compound & symmetry & method & FM stabilisation energy against the most favourable competing order [meV per magnetic atom] \\
\hline
U2AsN2 & P-3m1 & ML-r2SCAN meta-GGA & 13 \\